Properties predicted by machine learning for materials that may not exist (not simulated directly).

compound  space group  theory  result
MgLa<sub>2</sub>CoS<sub>5</sub>  I4/mcm  ML-r²SCAN  electron mass (along c) 2.66 m_e
Na<sub>3</sub>Sr<sub>2</sub>PuO<sub>6</sub>  C2/m  ML-r²SCAN  distance to the next conduction band of its spin 0.03 eV
orthorhombic SrZrO<sub>3</sub>(001) deposited on cubic BP(110)  -  ML-r2SCAN+rVV10  shortest distance across 1.47 Å
CuInFe<sub>4</sub>Se<sub>8</sub>  F-43m  ML-r²SCAN  elastic constant (C11) 97 GPa
LiGdSnBr<sub>8</sub>  P2<sub>1</sub>  ML-r2SCAN+rVV10 shifted to the HSE06 gap  predicted onset above band gap 0.125 eV
Mn<sub>7</sub>Si<sub>2</sub>B<sub>6</sub>  I-4m2  ML-r²SCAN  permittivity at 633 nm (ε1) 2.8
Ba<sub>2</sub>MnSnO<sub>6</sub>  C2/m  ML-r2SCAN+U shifted to the HSE06 gap  birefringence at long wavelengths 0.048
HfGe<sub>2</sub>N<sub>4</sub>  P4<sub>1</sub>22  ML-HSE  net moment 0.000 μB per atom